Q: What does ML-hybrid DFT (HSE06) give for Sn_i in Hf3SnO8 [I-42m, #121] (remark: further charges may be stable)?
A: The charge-state transition level (+/0) referenced to the VBM is 4.1 eV.

Task: estimate the ML-hybrid DFT (HSE06) result for Sb on Li's site in Li3SbO3 [I-43m] (remark: further charges may be stable).
Answer: charge-state transition level (+/0) referenced to the VBM 2.3 eV

Task: estimate the ML-DD-RSH-CAM result for La_Ba in Ba3CaO4 [Cmmm, #65] (remark: further charges may be stable).
Answer: charge-state transition level (+/0) referenced to the VBM 4.6 eV

Q: What does ML-r2SCAN with HSE06 band edges give for F_i in Ca(BF4)2 [C2/c, #15] (remark: further charges may be stable)?
A: The charge-state transition level (+/0) referenced to the VBM is 1.2 eV.

Task: estimate the ML-r2SCAN with HSE06 band edges result for As_i in Ga8As7P [F-43m, #216] (remark: further charges may be stable).
Answer: charge-state transition level (+/0) referenced to the VBM 0.5 eV

Q: What does ML-r2SCAN with HSE06 band edges give for Nb_Zr in ZrTiVO6 [Pca21, #29] (remark: further charges may be stable)?
A: The charge-state transition level (+/0) referenced to the VBM is 2.1 eV.

Q: What does ML-r2SCAN with HSE06 band edges give for F_i in TiSiOF6 [P21, #4] (remark: further charges may be stable)?
A: The charge-state transition level (+/0) referenced to the VBM is 1.8 eV.

Q: What does ML-DD-RSH-CAM give for Nb on Ti's site in Al2TiO5 [Cmcm] (remark: further charges may be stable)?
A: The charge-state transition level (+/0) referenced to the VBM is 4.7 eV.

Task: estimate the ML-r2SCAN with HSE06 band edges result for Ta_Ti in TiO2 [I41/amd, #141] (remark: further charges may be stable).
Answer: charge-state transition level (+/0) referenced to the VBM 3.6 eV

Q: What does ML-r2SCAN+rVV10 with HSE06 band edges give for As_S in Tl2Re3S6 [C2/c, #15] (remark: further charges may be stable)?
A: The charge-state transition level (+/0) referenced to the VBM is 0.1 eV.

Task: estimate the ML-hybrid DFT (HSE06) result for S_O in Ba2OTe [P4/nmm, #129] (remark: further charges may be stable).
Answer: charge-state transition level (+/0) referenced to the VBM 0.2 eV

Q: What does ML-hybrid DFT (HSE06) give for Vac_O in LiNb3O8 [C2/c, #15] (remark: further charges may be stable)?
A: The charge-state transition level (+/0) referenced to the VBM is 3.9 eV.